Learned estimates of DFT results for real and hypothetical materials (not simulated directly)

When amorphous zirconium lanthanum calcium oxide (La/(Zr+La+Ca) = 0.23, Ca/(Zr+La+Ca) = 0.15) is calculated with ML-r2SCAN+rVV10 (remark: a learned potential made the glass), the mass density ρm is 5.33 g/cm^3.
When a-Si-Fe-B-Sn (29 at.% Fe, 20 at.% B and 10 at.% Sn, balance Si) is calculated with ML-r²SCAN (remark: a learned potential made the glass), the mass density ρm is 5.46 g/cm^3.